Approximate values: calculated results with some random noise added.

In approximate DFT (r2SCAN), the interfacial segregation energy relative to bulk In0.5Ga0.5P associated with the Bi-on-As or Bi-on-P substitutional defect at the interface of In0.5Ga0.5P on (001) GaAs (1.56×10¹⁴ per cm²) is about -0.18 eV.
The entry for AlN on GaN(0001) with F incorporated interstitially at the interface (2.85×10¹⁴ per cm²) records the approximate hybrid DFT (HSE06) interfacial segregation energy relative to bulk AlN as about 0.24 eV.
System: the Sc-on-Ga or Sc-on-In substitutional defect at the interface of In0.5Ga0.5As on (001) InP (1.43×10¹⁴ per cm²); functional: approximate hybrid DFT (HSE06); interfacial segregation energy relative to bulk In0.5Ga0.5As: about -0.24 eV.
For Ga in place of Ge or Si at the interface of Si0.75Ge0.25 on Si(110) (0.6×10¹⁴ per cm²) (remark: the alloy is an ordered stand-in), we find the approximate DFT (r2SCAN) interfacial segregation energy relative to bulk Si0.75Ge0.25 to be 0.0 eV.
When Al in place of Ge at the interface of GaAs on Ge(110) (1.46×10¹⁴ per cm²) is treated with approximate hybrid DFT (HSE06), the solute segregation energy ΔE_seg referenced to a bulk-like site in Ge is about -0.24 eV.
Within approximate DFT (r2SCAN), the solute segregation energy ΔE_seg referenced to a bulk-like site in Ge for nitrogen replacing germanium or silicon at the interface between the Ge layer and the Si0.25Ge0.75(001) substrate (1.59×10¹⁴ per cm²) (remark: another sort of site lies lower; the alloy is an ordered stand-in) comes to about -0.1 eV.
Question: For a substitutional Mg impurity (Ge or Si site) at the Si0.75Ge0.25-on-Si(001) interface (1.69×10¹⁴ per cm²) (remark: the alloy is an ordered stand-in), what is the interfacial segregation energy relative to bulk Si0.75Ge0.25 in approximate DFT (r2SCAN)? Answer: 0.00 eV.
As for substitutional Pb on Ge or Si sites at the Ge/Si(110) interface (0.8×10¹⁴ per cm²), the solute segregation energy ΔE_seg referenced to a bulk-like site in Ge with approximate DFT (r2SCAN) comes out at 0.00 eV.
Within approximate hybrid DFT (HSE06), the interfacial segregation energy relative to bulk In0.5Ga0.5P for substitutional S on the P site at the In0.5Al0.5P/In0.5Ga0.5P(001) interface (1.55×10¹⁴ per cm²) comes to about 0.0 eV.
Turning to a substitutional Mg impurity (Ge or Si site) at the Si0.5Ge0.5-on-Si(110) interface (1.19×10¹⁴ per cm²) (remark: another sort of site lies lower; the alloy is an ordered stand-in), the approximate hybrid DFT (HSE06) solute segregation energy ΔE_seg referenced to a bulk-like site in Si amounts to about -0.5 eV.
As for the Si-on-Si0.75Ge0.25(001) heterojunction with Mg incorporated on an interfacial Ge or Si lattice site (1.66×10¹⁴ per cm²) (remark: the alloy is an ordered stand-in), the solute segregation energy ΔE_seg referenced to a bulk-like site in Si with approximate DFT (r2SCAN) comes out at -0.37 eV.
As for the In-on-Al or In-on-Ga substitutional defect at the interface of AlN on (0001) GaN (0.71×10¹⁴ per cm²), the interfacial segregation energy relative to bulk GaN with approximate DFT (r2SCAN) comes out at -0.15 eV.
